Hf2NbPb (P4/mmm)
functional: ML-r²SCAN
bulk modulus K: 121 GPa

HfGa8O6(102) surface (P2/m)
functional: ML-r²SCAN
E_vac − EF: 4.20 eV

fcc Pd, Rh as a dilute alloying solute
functional: ML-r²SCAN
solution energy relative to the elemental solute: 0.22 eV

In0.75Ga0.25As0.4375P0.5625/In0.1875Ga0.8125As0.625P0.375 heterostructure, pseudomorphic on In0.0625Ga0.9375As(001)
functional: ML-HSE06 + SOC
remark: this method failed a lab check
conduction band offset ΔEc (positive if lower in In0.75Ga0.25As0.4375P0.5625): 0.27 eV

Zn2FeIrP2 (P4/mmm)
functional: ML-r²SCAN
plasma frequency: 3.45 eV

HfSe2 monolayer contacted by 1T-TaSe2
functional: ML-r2SCAN+rVV10
rigid work of separation: 0.26 J/m2

NaTa0.75Sb0.25O3/KTa0.75Sb0.25O3 heterostructure, pseudomorphic on BaZr0.75Sn0.25O3(001)
functional: an ML model of a dielectric-dependent hybrid + SOC
remark: this method failed a lab check
conduction band offset ΔEc (positive if lower in NaTa0.75Sb0.25O3): -0.20 eV

Al2GeCO7 (P1)
functional: ML-r2SCANh
remark: without LO-TO splitting
highest optical phonon frequency at Γ: 1434 cm-1

melt-quenched amorphous B:H (42 at.% H, density 2.279 g/cm³)
functional: ML-r2SCAN+rVV10
remark: a learned potential made the glass
formation energy: 0.17 eV/atom

amorphous Al55Ca45 oxide
functional: ML-r²SCAN
remark: a learned potential made the glass
total dielectric constant (electronic + ionic): 10.3

La2O2Te(101)/CuCrO2(1-102) junction
functional: ML-r2SCAN+rVV10 with HSE06 band edges
valence band offset ΔEv (positive if lower in CuCrO2): 1.18 eV

Mg4GeSe6 (Cc)
functional: ML-r2SCAN+rVV10
mh*: 1.28 m_0

MgMnTe2 (R3m)
functional: ML-r2SCAN+rVV10
G-modulus: 12.2 GPa

Ca2O3 (Fdd2)
functional: ML-r²SCAN
remark: without LO-TO splitting
highest optical phonon frequency at Γ: 792 cm-1

Li2CO3(001)/Sb(0001) interface
functional: ML-r2SCAN+rVV10 with HSE06 band edges
n-type Schottky barrier: 4.08 eV

Gd2DyAlO6 (P21/c)
functional: ML-HSE06
high-frequency dielectric constant: 3.96

WS2(0001)/MgPd(110) interface
functional: ML-r2SCAN+rVV10
remark: this method failed a lab check
work of separation: 0.78 J/m2

Si3Ag6Bi2O15 (P21/c)
functional: ML-HSE06
high-frequency dielectric constant: 6.14

Li2BeGeS4 (Pc), temperature: 300
functional: ML-r²SCAN
isotopically pure average lattice thermal conductivity at 300 K (r2SCAN, BTE): 10.9 W/mK

ordered Hf0.5Ti0.5SnSb (R-3m)
functional: ML-r²SCAN
remark: without LO-TO splitting
highest optical phonon frequency at Γ: 229 cm-1

ordered Mg0.75Cd0.25O(001) surface (Cmmm), from the bulk band edges
functional: ML-r²SCAN
ionization potential (IP): 4.98 eV

melt-quenched amorphous Ge-S-As (21 at.% S and 4 at.% As, balance Ge)
functional: ML-r2SCAN+rVV10
remark: a learned potential made the glass
formation energy: 0.05 eV/atom

CaMoO4 (I41/a), I dopant on an O site, in the growth environment that most promotes this defect
functional: ML-r2SCAN with HSE06 band edges
remark: further charges may be stable
E_form (EF at midgap): 2.04 eV

KBr(001)/CoAl(110) interface
functional: ML-r2SCAN+rVV10 with HSE06 band edges
n-type Schottky barrier: 2.65 eV

YSc3W2C6 (I41md)
functional: ML-r²SCAN
bulk modulus K: 201 GPa

LaBi5O9 (Cm)
functional: ML-r²SCAN
me*: 0.69 m_0

melt-quenched amorphous aluminum silicon tantalum oxide (Si/(Al+Si+Ta) = 0.21, Ta/(Al+Si+Ta) = 0.18)
functional: ML-r²SCAN
remark: a learned potential made the glass
estimated Eg including tail states: 3.92 eV

Zn4Mg5Te3O18 (C2/c), neutral O monovacancy, oxygen chemical potential at its upper limit
functional: ML-r2SCAN+U
defect formation enthalpy ΔHf: 2.82 eV

Al(100)/ZnWO4(110) interface
functional: ML-r2SCAN+rVV10
remark: this method failed a lab check
work of separation: 1.21 J/m2

NaBiTe2 (P63/mmc)
functional: ML-r²SCAN
high-frequency dielectric constant: 11.9

IrRu2Ga9 (Amm2), (001) surface
functional: ML-r²SCAN
E_vac − EF: 4.32 eV

Rb6(TaO4)2·H2O (C2/c), (100) surface, from the bulk band edges
functional: ML-r²SCAN
ionization potential (IP): 4.38 eV